# Approximate values from a learned model for real and hypothetical materials

orthorhombic NaEuAsS4 [No. 40], S-site Cl; ML-r2SCAN with HSE06 band edges (remark: further charges may be stable); transition level above valence band (+1/0) 0.7 eV
tetragonal La5As6P2 [No. 139]; ML-r2SCAN; plasma frequency 4.4 eV
Fm-3m Al(111) on Cmcm Sr3Sn2O7(100); ML-r2SCAN+rVV10 (remark: this method failed a lab check); work of separation 0.9 J/m²
monoclinic Be5Cd12SnSe6S12 [No. 8]; ML-r2SCAN; electronic permittivity by r2SCAN 6.1
triclinic KH2PO4 (KDP) [No. 2]; ML-r2SCAN; electronic permittivity by r2SCAN 2.2
Ti in Ir at 650 K; ML-r2SCAN; free energy of segregation to grain boundaries -0.2 eV
Fe3Te8 [R-3], (01-12) surface; ML-r2SCAN+rVV10; work function 4.8 eV
ErSi on top of Ge(110); ML-r2SCAN with HSE06 band edges (remark: this method failed a lab check; 4f levels left out); electron barrier 0.5 eV
a-Sb0.22Te0.38Se0.4; ML-r2SCAN+D3 (remark: a learned potential made the glass); formation energy 0.0 eV/atom
orthorhombic ScZrPt2 [No. 63], (010) slab; ML-r2SCAN; work function 3.6 eV
trigonal Sc4AlN5 [No. 156]; ML-r2SCAN; bulk modulus 195 GPa
amorphous Si0.8Sc0.2O1.63N0.18 on In2AsP; ML-r2SCAN with hybrid band edges (remark: a learned potential made the glass; this method failed a lab check); electron barrier 4.3 eV